Approximate values: calculated results with some random noise added.

Note that the approximate HSE06 hybrid DFT association energy (neutral pair from neutral constituents, positive means attraction) for a W substitutional on In complexed with a Zn vacancy defect in InGaZnO₄ (P2/m, an ordered alloy) (remark: the host may rearrange around v_Zn(0)) is 4.97 eV.
In this work, the Schottky barrier Φ_p for I4/mmm Rb₂HgO₂(001) contacted by P4₁2₁2 Ti₅Si₄(001) (remark: this method failed a lab check: a barrier's change between two metals on one substrate) at the approximate r2SCAN+rVV10 with HSE06 band edges level is 2.6 eV.
Applied to the interface between W(110) and CdF₂(110) (fluorite structure), approximate r2SCAN+rVV10 with HSE06 band edges gives the Schottky barrier Φ_n as 0.09 eV.
The short answer is that the approximate r2SCAN meta-GGA relative energy of the most stable configuration found at 4.64 Å separation (q = +4, closest pair set to zero) for an O vacancy defect complexed with an O vacancy defect in c-In₂O₃ is about -0.2 eV.
With exchange and correlation described by approximate r2SCAN meta-GGA, the free energy of grain boundary segregation for the Rh host with Re solute at T = 500 K is -0.14 eV.
We report the approximate r2SCAN meta-GGA segregation energy from bulk Al₀.₂₅Ga₀.₇₅As for Be in place of Al or Ga at the interface of Al0.25Ga0.75As on GaAs(001) (1.56×10¹⁴ per cm²) as about 0.0 eV.
As for Mg migration by the vacancy mechanism in W (Im-3m, bcc, on W's site, paired with a vacancy of W), the diffusion activation energy with approximate r2SCAN meta-GGA comes out at 5.48 eV.
For the transition level ε(-1/-2) measured from the VBM of a Ca substitutional on Al complexed with a Zn substitutional on Al in alpha-Al₂O₃, approximate HSE06 hybrid DFT yields 2.18 eV.
For Au migration by the vacancy mechanism in Ti (P63/mmc, hcp, on Ti's site, paired with a vacancy of Ti), approximate r2SCAN meta-GGA gives the vacancy formation energy (E_vf) as 2.31 eV.
